Machine-learning estimates, not calculations

fcc Pt(111)/tetragonal BaCu2O2(100) stack
functional: ML-predicted r2SCAN+rVV10
remark: this method failed a lab check: work of separation
work of separation: 1.7 J m⁻²

rhombohedral HgIn(10-14)/tetragonal ZrO2(101) stack
functional: ML-predicted r2SCAN+rVV10
remark: this method failed a lab check: work of separation
work of separation: 0.6 J m⁻²